According to ML-DFT-r2SCAN, Ir2PtGe7 (space group I4/mmm) has a Drude plasma energy ħΩ_p of 4.16 eV.

At the ML-DFT-r2SCAN level, BaPd4Sc2 (space group I4/mmm) shows a Drude plasma energy ħΩ_p of 3.66 eV.

At the ML-DFT-r2SCAN level, AcLaTeSe (space group Pmn2_1) shows a Drude plasma energy ħΩ_p of 2.60 eV.

According to ML-DFT-r2SCAN, WZn2Ga (space group F-43m) has a Drude plasma energy ħΩ_p of 5.55 eV.

According to ML-DFT-r2SCAN, La3Zr3Ga2Si2C (space group Cm) has a Drude plasma energy ħΩ_p of 1.99 eV.

According to ML-DFT-r2SCAN, Er2OsPd (space group I4/m) has a Drude plasma energy ħΩ_p of 3.37 eV.

At the ML-DFT-r2SCAN level, Hf7Sc17TaN11 (space group P-1) shows a Drude plasma energy ħΩ_p of 1.89 eV.

At the ML-DFT-r2SCAN level, Ba5AgSi2 (space group I4/mcm) shows a Drude plasma energy ħΩ_p of 1.34 eV.

According to ML-DFT-r2SCAN, Ti6Sn3O (space group Cmc2_1) has a Drude plasma energy ħΩ_p of 1.74 eV.

According to ML-DFT-r2SCAN, Ni2Cu2V7 (space group Imm2) has a Drude plasma energy ħΩ_p of 2.14 eV.

At the ML-DFT-r2SCAN level, NiIn3Sn (space group C2/m) shows a Drude plasma energy ħΩ_p of 5.22 eV.

According to ML-DFT-r2SCAN, Sr5Y15Ni4Pb12 (space group P-1) has a Drude plasma energy ħΩ_p of 1.16 eV.

At the ML-DFT-r2SCAN level, Ti3NiRhIrMn3 (space group P-6) shows a Drude plasma energy ħΩ_p of 2.58 eV.

According to ML-DFT-r2SCAN, InFeNi2Pd9Pt2 (space group C2/m) has a Drude plasma energy ħΩ_p of 4.16 eV.

At the ML-DFT-r2SCAN level, TaNi2Mo8 (space group C2/m) shows a Drude plasma energy ħΩ_p of 3.83 eV.

According to ML-DFT-r2SCAN, Sr2NiAs2 (space group C2/m) has a Drude plasma energy ħΩ_p of 2.23 eV.

At the ML-DFT-r2SCAN level, Zn2Rh5BeU2 (space group P4/mbm) shows a Drude plasma energy ħΩ_p of 2.40 eV.

At the ML-DFT-r2SCAN level, Y2PdAu3Al4 (space group P-4m2) shows a Drude plasma energy ħΩ_p of 5.13 eV.

At the ML-r2SCAN+rVV10 level, Lu3MnV2Bi6 (space group Pmm2) shows a Drude plasma energy ħΩ_p of 2.77 eV.

According to ML-r2SCAN+rVV10, from the Fermi surface, Hg8Cd3WTe12 (space group P1) has an average plasma frequency ω_p of 0.57 eV.

At the ML-DFT-r2SCAN level, Y2Ni3RuP4 (space group P-4m2) shows a Drude plasma energy ħΩ_p of 3.27 eV.

According to ML-DFT-r2SCAN, SrYPd4Al2 (space group P-6m2) has a Drude plasma energy ħΩ_p of 5.24 eV.

According to ML-DFT-r2SCAN, Y3PdGa3Si2 (space group P-62m) has a Drude plasma energy ħΩ_p of 3.35 eV.

At the ML-DFT-r2SCAN level, Mn4Zn5Ga (space group P31m) shows a Drude plasma energy ħΩ_p of 3.62 eV.